Machine-learning estimates, not calculations

ScSb(100)/Pa(110) / ML-r2SCAN+rVV10 / work of interfacial separation: 1.96 J m-2
Mo<sub>2</sub>GaC(0001)/rhombohedral LaAlO<sub>3</sub>(11-20) / ML-r2SCAN+rVV10 (remark: this method failed a lab check: work of separation) / work of interfacial separation: 2.06 J m-2
Nb<sub>2</sub>C(100)/AgCd<sub>2</sub>GaS<sub>4</sub>(100) / ML-r2SCAN+rVV10 (remark: this method failed a lab check: work of separation) / work of interfacial separation: 2.59 J m-2
CoSn<sub>2</sub>(110)/NbB(010) / ML-r2SCAN+rVV10 / work of interfacial separation: 3.61 J m-2
Fm-3m Ac(111) on P63/mmc Sc2O2S(0001) / ML-r2SCAN+rVV10 (remark: this method failed a lab check: work of separation) / work of interfacial separation: 0.94 J m-2
Ti<sub>3</sub>AlC(100)/TiRu(100) / ML-r2SCAN+rVV10 / work of interfacial separation: 6.19 J m-2
Hf<sub>5</sub>Al<sub>3</sub>N(10-10)/ZrGeTe<sub>4</sub>(010) / ML-r2SCAN+rVV10 (remark: this method failed a lab check: work of separation) / work of interfacial separation: 1.14 J m-2
Pnnm NiSb2(010) on Pbca HfO2(010) / ML-r2SCAN+rVV10 (remark: this method failed a lab check: work of separation) / work of interfacial separation: 0.83 J m-2
TiC(100)/HfW<sub>2</sub>(110) / ML-r2SCAN+rVV10 / work of interfacial separation: 3.91 J m-2
Fm-3m K2PdCl6(111) on P63/mmc MoS2(0001) / ML-r2SCAN+rVV10 / work of interfacial separation: 0.24 J m-2
Fm-3m YSe(100) on Im-3m W(100) / ML-r2SCAN+rVV10 / work of interfacial separation: 1.96 J m-2
Pm-3m Ni3Ge(100) on Fm-3m Al(100) / ML-r2SCAN+rVV10 / work of interfacial separation: 5.13 J m-2
Im-3m Mo(111) on P63/mmc Sr(0001) / ML-r2SCAN+rVV10 / work of interfacial separation: 2.35 J m-2
Ti<sub>3</sub>SiC<sub>2</sub>(0001)/CuNbO<sub>3</sub>(021) / ML-r2SCAN+rVV10 (remark: this method failed a lab check: work of separation) / work of interfacial separation: 3.69 J m-2
CoSi<sub>2</sub>(111)/YNiBi(100) / ML-r2SCAN+rVV10 (remark: this method failed a lab check: work of separation) / work of interfacial separation: 2.4 J m-2
P-3m1 SiTe2(0001) on C2/m TaTe2(20-1) / ML-r2SCAN+rVV10 / work of interfacial separation: 0.36 J m-2